Predictions of a model fitted to DFT for materials that may not exist:

| Crystal | Space group | Case | Functional | Remark | Result |
|---|---|---|---|---|---|
| NH4HS2O7 | P21/c | - | ML-r2SCAN+rVV10 shifted to the HSE06 gap | - | direct absorption edge (α = 1 μm⁻¹) 8.77 eV |
| Hf4InFe3C2O | No. 187 | - | ML-DFT-r2SCAN | - | phonon contribution to the Helmholtz free energy (T = 200 K) 30.5 meV/atom |
| Tc2CoRu | No. 59 | - | ML-DFT-r2SCAN | - | Fermi-level spin polarization -2 % |
| AgScTiS4 | Imma | at 300 K | ML-DFT-r2SCAN | - | tunnelling contribution as a percentage of thermal conductivity 16.6 |
| RaGa2O4 | No. 173 | - | ML-DFT-r2SCAN | - | heat capacity per unit mass at constant volume and 298 K 0.326 J/g·K |
| Na2InIrS4 | No. 13 | - | ML-DFT-r2SCAN | - | estimated volume deformation potential of the minimum direct band gap -1.71 eV |
| GeSbAsO6 | Amm2 | - | ML-r2SCAN+SOC | - | energy separation of the spin-split conduction bands 2.2 meV |
| Sm2Be3H3N5 | No. 81 | - | ML-DFT-r2SCAN | 4f levels left out | estimated smallest direct band-gap energy Eg,dir 2.57 eV |
| YMn7Fe4Ni | No. 6 | - | ML-DFT-r2SCAN | - | DOS at the Fermi level (SOC included) 0.622 per eV per atom |
| Al8Ir3PtRh4 | P4/mmm | - | ML-DFT-r2SCAN | - | volume-normalised absorption cross-section of a small spherical particle in water over 700–1350 nm 6.71 μm²/μm³ |
| Ag(111) coating on Mg-terminated cubic perovskite-type KMgF3(001) | - | - | ML-r2SCAN+rVV10 | this method failed a lab check | Young's contact angle 129 deg |
| Fr3NdGa2O6 | No. 164 | - | ML-r2SCAN shifted to the HSE06 gap | - | theoretical maximum power conversion efficiency of a 0.5 μm thick solar cell from direct absorption 0.1 % |
| RhMg6Sn | Fm-3m | - | ML-DFT-PBEsol | - | density 3.90 g/cm3 |
| Ti2NiSbC | No. 123 | - | ML-DFT-r2SCAN | - | free-carrier plasma energy without interband screening 3.27 eV |
| Y4In3Ge | P4/mmm | - | ML-DFT-r2SCAN | - | ε″ (interband, 0.5 eV) 37.4 |
| Ar(100) [Fm-3m]/Sr3As4(110) [Fdd2] | - | - | ML-r2SCAN+rVV10 with HSE06 band edges | - | CBO (Ar − Sr3As4) 2.04 eV |